ML estimates for possibly hypothetical materials (not simulated directly)

ML-r²SCAN and r²SCAN+rVV10 run on rubidium tetrathiophosphate (space group Pnma) finished: electronic part of the relative permittivity (εel) = 3.37
ML-DFT-r2SCAN run on Ag2Br6Np (space group P-31m) finished: estimated energy band gap = 0.99 eV
ML-DFT-r2SCAN run on Fe2GaSc (space group Pmma) finished: Drude plasma energy ħΩ_p = 3.55 eV
ML-DD-RSH-CAM run on Co2In4S18Zn9 (space group Pm), indium-on-zinc antisite (remark: further charges may be stable) finished: trap level Et − Ev (0/1+) = 2.08 eV
ML-r²SCAN+rVV10 run on amorphous Sb49Sn39W6Zn6 oxide (remark: a learned potential made the glass) finished: mass density ρm = 6.17 g/cm^3
ML-DFT-r2SCAN run on HfNi2Si2 on CdTe (110) finished: areal energy density of the interface = 1.19 J m-2
ML-r²SCAN+U run on Ba3MnO9Sn2 (space group P-3m1), calculated at 300 K finished: isotopically pure lattice thermal conductivity = 7.0 W m-1 K-1
ML-r²SCAN with hybrid band edges run on 4H-SiC–a-Al0.7Sc0.3O1.29N0.14 interface (remark: a learned potential made the glass; this method failed a lab check) finished: conduction band offset (CBO, the insulator relative to the semiconductor) = 0.99 eV
ML-DFT-r2SCAN run on AuCuSe4 (space group P2_1/m) finished: static dielectric constant = 16.9
ML-r²SCAN+U+rVV10 run on FeH10As4O16 (space group P-1) finished: average electron effective mass = 0.50 m0
ML-DFT-HSE06 run on (010) BaBeF3H surface (space group Pnma), from the bulk band edges finished: VBM depth below vacuum = 7.76 eV
ML-DFT-r2SCAN run on lopezite (potassium dichromate(VI)) finished: modulus of rigidity = 10.9 GPa
ML-r²SCAN+rVV10 run on Ag(111) on MoC(10−10) (tungsten carbide structure) (remark: this method failed a lab check) finished: ideal work of separation = 2.39 J m-2
ML-DFT-r2SCAN run on (0001) Al7Au12La3Zn surface (space group P6_3mc) finished: E_surf = 1.08 J m-2
ML-DFT-r2SCAN run on (211) Co5MnPt4 surface (space group P4/m) finished: work function Φ = 4.83 eV
ML-DFT-r2SCAN run on CuNi4Pd3Zr4 (space group P-43m), neutral zirconium vacancy defect, Zr-rich growth conditions finished: defect formation energy = 2.18 eV